# ML estimates (not calculations)

ML-r²SCAN+U run on orthorhombic CuMnAsO4 in Cmcm, No. 63 finished: electron effective mass m* = 0.39 mₑ
ML-r²SCAN+rVV10 run on monoclinic In5I4Br5Cl6 in C2/m, No. 12 finished: effective mass of a hole (m*_h) = 3.3 mₑ
ML-r²SCAN+rVV10 run on amorphous gallium magnesium indium tin oxide (Ga0.35Mg0.29In0.28Sn0.08O1.395) (remark: a learned potential made the glass) finished: density = 5.41 g cm⁻³
ML-r2SCAN run on orthorhombic dihafnium silicide (Hf2Si) in Fddd, No. 70 finished: room-temperature resistivity = 26.2 μΩ cm
ML-r²SCAN+rVV10 run on monolayer HfSe2 on Cu(100) finished: unrelaxed work of separation W_sep = 0.94 J/m²
ML-DD-RSH-CAM run on orthorhombic BaZr2O5 in Pnma, No. 62, niobium dopant on a zirconium site (NbZr) (remark: further charges may be stable) finished: transition level ε(0/−1) measured from the VBM = 5.88 eV
ML-r²SCAN+rVV10 run on nickel germanide (001) on ruthenium monosilicide (110) (remark: this method failed a lab check) finished: W_sep = 2.96 J/m²
an ML model of the study of adsorption in HSE06+D4 (starting from r²SCAN+rVV10's structures) run on tetragonal Ca2PdPt in P4/mmm, No. 123, (110)-oriented surface finished: E_ads(O) from HSE06+D4 = -0.60 eV
an ML model of a dielectric-dependent hybrid with spin–orbit coupling run on barium stannate/lanthanum scandate heterojunction grown on PrScO3(001) (remark: this method failed a lab check) finished: valence-band edge of the first layer above that of the second layer = -0.64 eV
ML-r²SCAN+rVV10 run on C12H18I4N2OFe in P-1 finished: effective mass of a hole (m*_h) = 18.6 mₑ
ML-r²SCAN+rVV10 with HSE06 band edges run on orthorhombic SrZr3CS5 in Cmc21, No. 36, sulfur interstitial (S(i)) (remark: further charges may be stable) finished: transition level ε(0/−1) measured from the VBM = 1.10 eV
ML-r²SCAN+rVV10 with HSE06 band edges run on ruthenium dioxide (100) contact on rhombohedral germanium telluride (11-20) (remark: this method failed a lab check) finished: Schottky barrier height for electrons = 0.73 eV
ML-r²SCANh run on monoclinic Nd4C3O4 in P2/m, No. 10 (remark: 4f levels left out) finished: estimated band gap E_g = 2.07 eV
ML-HSE06 run on orthorhombic RbErHgTe3 in Cmcm, No. 63, (011)-oriented surface, from the bulk band edges (remark: 4f levels left out) finished: IP = 5.12 eV
ML-r2SCAN run on double perovskite Ca2NiWO6, (010)-oriented surface finished: surface energy = 1.17 J/m²
ML-r²SCAN+rVV10 run on triclinic C16H18CuN4O12 in P-1, No. 2 finished: K_0 = 21.7 GPa
ML-r²SCAN+U+rVV10 run on Cs2LiVCl6 in P-3m1 finished: electron effective mass m* = 13.4 mₑ
ML-r²SCAN+rVV10 run on R-3m BaGeF6(11-20) on Cmmm BiTi8O7(010) (remark: this method failed a lab check) finished: W_sep = 0.86 J/m²
ML-r2SCAN run on ZrCuOAs in P4/nmm finished: room-temperature resistivity = 56 μΩ cm
ML-HSE06 run on Al2Ge2TeSe in C2/m, P on Se's site (remark: further charges may be stable) finished: transition level ε(0/−1) measured from the VBM = 0.16 eV
ML-HSE06 run on tetragonal BaLa2Se4 in I-42d, No. 122, missing lanthanum atom (VLa) (remark: further charges may be stable) finished: transition level ε(0/−1) measured from the VBM = 0.51 eV
ML-r²SCAN+rVV10 run on triclinic C8H26O4Pt2 in P-1, No. 2 finished: effective mass of a hole (m*_h) = 13.4 mₑ
ML-r²SCAN with hybrid band edges run on amorphous P0.7Mg0.3O2.05/1L molybdenum ditelluride interface (remark: a learned potential made the glass; this method failed a lab check) finished: electron tunneling barrier = 2.47 eV
ML-r2SCAN run on hexagonal Pa2AuZn3 in P63/mmc, No. 194, (11-20)-oriented surface finished: surface energy = 1.51 J/m²